Estimates, from a fitted model

Each compound, then its ML-estimated band gap energy [eV]
NdSeBO2: 3.3
GeH5CI1.79Br1.21N2: 2.2
Sc2HgSe4: 1.0
CaMo4O20Yb2Zr2: 3.2
HoBi4S2ClO5: 1.7
Na0.2K0.8Ti2BiO6: 3.3
orthorhombic Ba4Ti1.2Pt1.8O10 (space group Cmce): 2.2
Cu1.96Zn0.8415Cd0.1485Ge0.28Si0.74Se4: 1.8